{"compound": "CsRh5Se8", "space_group": "C2/m", "system": "(001) surface", "method": "ML-r2SCAN+rVV10", "IP [eV]": 3.3}
{"compound": "MnSnAsP", "space_group": "Cc", "system": "(010) surface", "method": "ML-r2SCAN meta-GGA", "IP [eV]": 5.2}
{"compound": "orthorhombic Zn₄SeS₃", "space_group": "Pmn2₁", "system": "(110) face", "method": "ML-r2SCAN+rVV10", "IP [eV]": 6.3}
{"compound": "K3Y2BiS6", "space_group": "C2/m", "system": "(201) surface", "method": "ML-r2SCAN+rVV10", "IP [eV]": 4.7}
{"compound": "monoclinic Sb₃Se₄Cl", "space_group": "C2/m", "system": "(110) face", "method": "ML-r2SCAN meta-GGA", "IP [eV]": 5.8}
{"compound": "AuRhF6", "space_group": "R-3", "system": "(01-12) surface", "method": "ML-r2SCAN+rVV10", "IP [eV]": 7.8}
{"compound": "rhombohedral BaSrNBr", "space_group": "R3̄m", "system": "(011̄8) face", "method": "ML-r2SCAN+rVV10", "IP [eV]": 2.9}
{"compound": "In2AlSbS3", "space_group": "C2/c", "system": "(010) surface", "method": "ML-r2SCAN+rVV10", "IP [eV]": 5.4}
{"compound": "Mg2Zn6CdTe6S3", "space_group": "C2/m", "system": "(100) surface", "method": "ML-r2SCAN+rVV10", "IP [eV]": 5.7}
{"compound": "Rb3AsSe3", "space_group": "P213", "system": "(100) surface", "method": "ML-r2SCAN+rVV10", "IP [eV]": 3.9}
{"compound": "Ce2GeAt2", "space_group": "P-3m1", "system": "(10-10) surface", "method": "ML-r2SCAN+rVV10", "IP [eV]": 4.0}
{"compound": "monoclinic Ce₂Cd₆Ga₃H₂Au₃S₁₄", "space_group": "P2₁/m", "system": "(100) face", "method": "ML-r2SCAN meta-GGA", "IP [eV]": 4.9}
{"compound": "rhombohedral BaCF₆", "space_group": "R3̄m", "system": "(112̄0) face", "method": "ML-r2SCAN meta-GGA", "IP [eV]": 9.0}
{"compound": "monoclinic Li₂AgTcCl₈", "space_group": "C2/m", "system": "(111) face", "method": "ML-r2SCAN meta-GGA", "IP [eV]": 7.0}
{"compound": "monoclinic NiV₂At₆", "space_group": "C2/m", "system": "(001) face", "method": "ML-r2SCAN+U", "IP [eV]": 5.2}
{"compound": "tetragonal RhNpO₄", "space_group": "I4₁md", "system": "(100) face", "method": "ML-r2SCAN meta-GGA", "IP [eV]": 5.5}